ML-r2SCAN+rVV10 predicts that titanium dissolved at low concentration in bismuth in R-3m has an impurity solution energy relative to its pure element of 1.4 eV.
ML-RPBE predicts that RhSn (0001) in P6/mmm has a ΔE_N (RPBE) of 0.4 eV.
ML-HSE06 predicts that SeCrMoO6 in P4_2nm has an estimated electronic band gap of 1.8 eV.
ML-r²SCAN gives ThPo7O16 in Fm-3m an electron effective mass m* of 0.7 mₑ.